Approximate values: calculated results with some random noise added.

Note on an Er$_{5}$Si$_{3}$ contact to Si(001), with Ba segregation (remark: this method failed its lab check; 4f levels left out): hole barrier with approximate r²SCAN with HSE06 band edges is 0.63 eV.
In approximate PBE0, the transition level above valence band (-1/-3) associated with the ($\mathrm{Si_{Al}}$–$\mathrm{O_{i}}$) defect complex in alpha-Al$_{2}$O$_{3}$ is about 7.7 eV.
The approximate r²SCAN+rVV10 with HSE06 band edges prediction for the conduction offset (film less substrate) of a BaI$_{2}$(101) [Pnma]/CdS(110) [F$\bar{4}$3m] junction is 1.27 eV.
Question: For the ($\mathrm{F_{O}}$–$\mathrm{N_{O}}$) defect complex in rutile SnO$_{2}$, what is the lowest energy found relative to the nearest pair (charge 0, 4.71 Å apart) in approximate r²SCAN? Answer: 0.5 eV.
Going by approximate HSE06, the segregation energy (from the interior of Si) for the Si$_{0.5}$Ge$_{0.5}$/Si(111) heterojunction with Br incorporated interstitially at the interface (at a coverage of 1.95 × 10¹⁴ atoms cm⁻²) (remark: another sort of site lies lower; the alloy is an ordered stand-in) should be about -0.21 eV.
For the ($\mathrm{Y_{Ge}}$–$\mathrm{V_{O}}$) defect complex in alpha-quartz GeO$_{2}$ (remark: Y_Ge can rearrange into a lower defect), approximate HSE06 gives the binding energy (positive if they attract) (between neutral defects) as about 2.15 eV.
Modelling CdSe(10$\bar{1}$0) [P6$_{3}$mc] with a Ti$_{3}$Al(20$\bar{2}$1) [P6$_{3}$/mmc] overlayer (remark: this method failed a lab check: a barrier's change between two metals on one substrate) with approximate r²SCAN+rVV10 with HSE06 band edges, one finds that the electron barrier is -0.1 eV.
System: the KTaO$_{3}$/LaIn$_{0.5}$Al$_{0.5}$O$_{3}$ interface, strained to SrTiO$_{3}$ (001) (remark: this method failed a lab check: barrier for electrons); functional: approximate dielectric-dependent hybrid with spin–orbit coupling; electron barrier from the first layer into the second: about 2.40 eV.
